Rough figures, taken from calculations and perturbed at random.

As for Br migration by the interstitial mechanism in MoS2 (P63/mmc, bulk 2H, charge +1) (remark: The test that the top is a first-order saddle didn't settle), the migration barrier (within the (0 0 1) plane) with approximate HSE06 hybrid DFT comes out at about 0.49 eV.
The predicted migration barrier (along [1 0 1]) for Co migration by the interstitial mechanism in HfO2 (P21/c, monoclinic, charge +2, unpaired electrons: 1) (remark: If the spin changes on the way, to 3 unpaired electrons, the barrier in r2SCAN could be as low as 3.10 eV; If the spin changes on the way, to 3 unpaired electrons, the barrier in HSE06 could be as low as 2.89 eV), using approximate HSE06 hybrid DFT, is about 3.57 eV.
If approximate HSE06 hybrid DFT is used for vacancy-mediated silicon diffusion on the aluminum sublattice in AlAs (2- charge state), the resulting migration barrier (in all three dimensions) is about 2.21 eV.
Note that the approximate r2SCAN meta-GGA migration barrier (along [0 0 1]) for tungsten hopping between interstitial positions in HfSiO4 (No. 141, zircon-type, 6+ charge state) is about 2.0 eV.
